Values estimated by a neural network for materials that may not exist

compound & functional & remark & separation work [J/m²] \\
\hline
M′-fergusonite-structured YTaO4(010) covered by Cu(001) & ML-r²SCAN+rVV10 & this method failed a lab check & 0.72 \\